Surrogate-model predictions

Crystal & Theory & W_sep [J m⁻²] \\
\hline
Cr(100) (Im-3m)/NiS(11-20) (R3m) & ML-predicted r²SCAN+rVV10 & 3.73 \\
SrSn2As2(0001) (R-3m)/Rh(111) (Fm-3m) & ML-predicted r²SCAN+rVV10 & 2.18 \\